Machine-learning estimates, not calculations

{"formula": "Pmmn Cu3Al(001) on I41/amd YVO4(110)", "xc": "ML-r2SCAN+rVV10", "remark": "this method failed a lab check: work of separation", "work of interfacial separation [J m⁻²]": 0.8}
{"formula": "cubic PbTe(111)/apatite Ca5P3O12F(0001)", "xc": "ML-r2SCAN+rVV10", "work of interfacial separation [J m⁻²]": 0.5}
{"formula": "cubic Laves phase YNi2(111)/hexagonal Co(0001)", "xc": "ML-r2SCAN+rVV10", "work of interfacial separation [J m⁻²]": 3.57}
{"formula": "body-centered cubic Mo(110)/zinc-blende AgI(110)", "xc": "ML-r2SCAN+rVV10", "remark": "this method failed a lab check: work of separation", "work of interfacial separation [J m⁻²]": 1.53}
{"formula": "Cu3Au-type NbIr3(111)/face-centered cubic Pd(111)", "xc": "ML-r2SCAN+rVV10", "work of interfacial separation [J m⁻²]": 5.01}
{"formula": "Fm-3m LaMg3(100) on P63/mmc Sr(0001)", "xc": "ML-r2SCAN+rVV10", "work of interfacial separation [J m⁻²]": 1.13}
{"formula": "tetragonal TaAs(103)/orthorhombic VB(111)", "xc": "ML-r2SCAN+rVV10", "work of interfacial separation [J m⁻²]": 2.79}
{"formula": "F-43m BeS(110) on P21/c Bi2O3(010)", "xc": "ML-r2SCAN+rVV10", "work of interfacial separation [J m⁻²]": 0.43}
{"formula": "P63/mmc Pt2B(10-10) on P-3c1 Mg4Nb2O9(0001)", "xc": "ML-r2SCAN+rVV10", "remark": "this method failed a lab check: work of separation", "work of interfacial separation [J m⁻²]": 0.89}
{"formula": "face-centered cubic Au(110)/tetragonal Ba2CaWO6(101)", "xc": "ML-r2SCAN+rVV10", "remark": "this method failed a lab check: work of separation", "work of interfacial separation [J m⁻²]": 0.95}
{"formula": "interface between AgMg(110) and corundum-structured In2O3(11−20)", "xc": "ML-r2SCAN+rVV10", "remark": "this method failed a lab check: a work of adhesion's change between two substrates", "work of separation (WoS) [J m⁻²]": 1.75}
{"formula": "hexagonal NbB2(0001)/hexagonal Ho(0001)", "xc": "ML-r2SCAN+rVV10", "work of interfacial separation [J m⁻²]": 4.46}
{"formula": "Sr(001) on N-ended TaN(0001) (tungsten carbide structure)", "xc": "ML-r2SCAN+rVV10", "remark": "this method has passed no lab check, and failed one on pairs that react", "work of separation (WoS) [J m⁻²]": 3.38}
{"formula": "α-Al(100)/tetragonal Sr4As2O(101)", "xc": "ML-r2SCAN+rVV10", "remark": "this method failed a lab check: work of separation", "work of interfacial separation [J m⁻²]": 0.96}
{"formula": "orthorhombic Ba2ZnSb2(110)/hexagonal YSF(0001)", "xc": "ML-r2SCAN+rVV10", "work of interfacial separation [J m⁻²]": 0.81}
{"formula": "body-centered cubic Mo(111)/trigonal Ti2O(0001)", "xc": "ML-r2SCAN+rVV10", "work of interfacial separation [J m⁻²]": 4.94}